BaTi(SiS3)3, ML-estimated elastic constant C33: 74 gigapascals (RT)

Here, Al2.7Ge0.3Ni2 (P-3m1, No. 164) has an ML-estimated lattice constant c of 13.1 Å.

The room-temperature ML-estimated E_g for NaAl0.85Co0.15Ge is approximately 0.88 electron-volts.

The ML-estimated total thermal conductivity of Hf3Ni3N4, for what it's worth, is 14 W/(m K).